Estimated by a model fitted to DFT

Pnma Co2Si(001) on P21/c As2Se3(010) by ML-r2SCAN+rVV10 (remark: this method failed a lab check: work of separation) -> work of separation per unit area 1.8 J/m²
Pbcn Mo2C(101)/P6_3/mmc K3Sb(10-10) interface by ML-r2SCAN+rVV10 (remark: this method failed a lab check: work of separation) -> work of separation per unit area 1.2 J/m²
P4_2/mnm ZnF2(100)/Fm-3m Mg2Si(110) interface by ML-r2SCAN+rVV10 -> work of separation per unit area 1.7 J/m²
R-3m NiCl2(0001)/P4_12_12 SiO2(001) interface by ML-r2SCAN+rVV10 -> work of separation per unit area 0.3 J/m²
P4/mmm TaRu(101) on Pnnm PtGe2(101) by ML-r2SCAN+rVV10 -> work of separation per unit area 3.6 J/m²
Ni(001) on LaPO4(010) (monazite structure) by ML-r2SCAN+rVV10 (remark: this method failed a lab check: a work of adhesion's change between two substrates) -> interface separation energy 0.8 J/m²
P21/c MoO2(10-1) on Pm-3m HoRh(110) by ML-r2SCAN+rVV10 -> work of separation per unit area 2.8 J/m²
Fm-3m PbS(110) on Cmcm InVO4(011) by ML-r2SCAN+rVV10 -> work of separation per unit area 0.5 J/m²
Ta(110) on Nb-terminated Nb2AlC(0001) by ML-r2SCAN+rVV10 (remark: this method has passed no lab check, and failed one on pairs that react) -> interface separation energy 5.5 J/m²
Pnnm RuSb2(101)/Pnma BaCl2(100) interface by ML-r2SCAN+rVV10 -> work of separation per unit area 0.5 J/m²
Fm-3m HfC(100)/R-3m MgCN2(01-12) interface by ML-r2SCAN+rVV10 (remark: this method failed a lab check: work of separation) -> work of separation per unit area 1.2 J/m²
Fm-3m HfB12(111)/Fd-3m ZrW2(111) interface by ML-r2SCAN+rVV10 -> work of separation per unit area 7.9 J/m²
P6222 NbSi2(0001) on Fm-3m LiI(110) by ML-r2SCAN+rVV10 (remark: this method failed a lab check: work of separation) -> work of separation per unit area 0.7 J/m²
Pb(111) on B-terminated W2B(001) by ML-r2SCAN+rVV10 (remark: this method has passed no lab check, and failed one on pairs that react) -> interface separation energy 1.4 J/m²
R-3m Y2C(0001)/P6_3/mmc Ti2InN(10-10) interface by ML-r2SCAN+rVV10 -> work of separation per unit area 1.4 J/m²
Fm-3m TaN(100)/Pnma Ni3B(010) interface by ML-r2SCAN+rVV10 -> work of separation per unit area 3.9 J/m²